1. TaZr on amorphous HfO2: ML-DFT (r2SCAN) (remark: a learned potential made the glass) unrelaxed work of separation 3.48 J/m²
2. largely disordered PbPd electrode on amorphous Al2O3: ML-DFT (r2SCAN) (remark: a learned potential made the glass) unrelaxed work of separation 0.35 J/m²